ML-r2SCAN predicts that the (1 0 0) facet of CaIr4Sb12 in #204 has a surface energy per unit area of 0.77 J/m².
ML-r2SCAN predicts that the (1 1 0) facet of Sm2Ta8Nb14B3Ir in #99 has a surface energy per unit area of 2.17 J/m².
ML-r2SCAN predicts that the (3 0 1) facet of FeNi8 in #139 has a surface energy per unit area of 2.23 J/m².
ML-r2SCAN predicts that the (115) surface of Y3N2 in Fddd has a surface energy per unit area of 1.13 J/m².
ML-r2SCAN+D4 gives the (11-23) facet of Sb4O2S in #166 a surface energy per unit area of 0.29 J/m².
ML-r2SCAN predicts that the (111) surface of Nd2O2(SeO4) in Ccce has a surface energy per unit area of 0.76 J/m².
ML-r2SCAN gives the (1 0 1) facet of CaPt2 in #74 a surface energy per unit area of 1.34 J/m².
ML-r2SCAN predicts that the (1 1 0) facet of Tc2FeCo in #216 has a surface energy per unit area of 2.60 J/m².
ML-r2SCAN gives the (01-12) surface of MnFeSi in P-3m1 a surface energy per unit area of 1.96 J/m².
ML-r2SCAN predicts that the (1 0 1) facet of Dy2Ga in #62 has a surface energy per unit area of 1.17 J/m².
ML-r2SCAN gives the (10-17) facet of HfTi2Ir4Mo in #166 a surface energy per unit area of 2.22 J/m².
ML-r2SCAN gives the (011) surface of PtGa2Al in Cmcm a surface energy per unit area of 1.01 J/m².